Estimated by a model fitted to DFT

surrogate r2SCAN+rVV10 run on Ta3S2(010) grown on Cr3C2(100) finished: separation work = 2 J/m2
surrogate r2SCAN+rVV10 run on LaCuO3(01-12) grown on TbMg(100) finished: separation work = 7.31 J/m2
surrogate r2SCAN+rVV10 run on Bi2Te2Se(0001) grown on cubic HfO2(111) finished: separation work = 0.27 J/m2
surrogate r2SCAN+rVV10 run on AgInSe2(101) grown on rhombohedral GeTe(11-20) finished: separation work = 0.4 J/m2
surrogate r2SCAN+rVV10 run on P6/mmm AlB2(0001) on P6/mmm FeSn(10-10) finished: separation work = 2.57 J/m2
surrogate r2SCAN+rVV10 run on Pnma SrRuO3(010) on F-43m LiZnP(110) (remark: this method failed a lab check: work of separation) finished: separation work = 1.71 J/m2
surrogate r2SCAN+rVV10 run on BaZrO3(110) grown on Cu2ZnSiTe4(110) finished: separation work = 0.82 J/m2
surrogate r2SCAN+rVV10 run on YGa2(11-20) grown on hexagonal Co(10-10) finished: separation work = 3.21 J/m2
surrogate r2SCAN+rVV10 run on PtSb(10-10) grown on MgAs4(100) (remark: this method failed a lab check: work of separation) finished: separation work = 0.82 J/m2
surrogate r2SCAN+rVV10 run on TiAl(101) bonded to NiGe(011) (remark: this method has passed no lab check, and failed one on pairs that react) finished: ideal work of separation (W_sep) = 2.61 J/m2
surrogate r2SCAN+rVV10 run on V2AlC(0001) grown on MnGa(001) finished: separation work = 4.74 J/m2
surrogate r2SCAN+rVV10 run on Nb2AlC(0001) grown on Bi2Te3(0001) (remark: this method failed a lab check: work of separation) finished: separation work = 2.41 J/m2
surrogate r2SCAN+rVV10 run on RhSi(100) grown on Co2B(101) finished: separation work = 3.68 J/m2
surrogate r2SCAN+rVV10 run on TbHg(100) grown on HoTe(100) finished: separation work = 1.48 J/m2
surrogate r2SCAN+rVV10 run on hexagonal MoS2(0001) grown on AlN(11-20) finished: separation work = 0.4 J/m2
surrogate r2SCAN+rVV10 run on PtIn2(111) grown on HfTe2(0001) finished: separation work = 0.56 J/m2